# ML estimates for known or invented materials (not first-principles results)

According to ML-r²SCAN, La4AgIn12 (Im-3m) has a bulk over shear modulus of 1.9. At the ML-r²SCAN level, La$_{2}$InAl$_{2}$ (P4/mbm) shows a bulk over shear modulus of 1.8. According to ML-r²SCAN+rVV10, LiHf$_{2}$In$_{2}$CuSe$_{8}$ (P2$_{1}$2$_{1}$2$_{1}$) has a bulk over shear modulus of 2.3. At the ML-r²SCAN level, Al3NiB11 (Pmma) shows a bulk over shear modulus of 1.4. At the ML-r²SCAN+rVV10 level, NiPS$_{4}$ (C2/m) shows a bulk over shear modulus of 1.7. At the ML-r²SCAN level, Li2Pd2Ge (R-3m) shows a bulk over shear modulus of 2.7. At the ML-r²SCAN level, PrYGe (I4/mmm) shows a bulk over shear modulus of 1.6. At the ML-r²SCAN level, VCu$_{3}$Ni$_{16}$Sb$_{12}$O$_{2}$ (P$\bar{3}$1m) shows a bulk over shear modulus of 3.1.